Learned estimates of DFT results for real and hypothetical materials (not first-principles results).

[ML-r2SCANh, of the electrons alone, at long wavelengths] triclinic Al2Nb4Li2K2O15 in #2: n = 1.90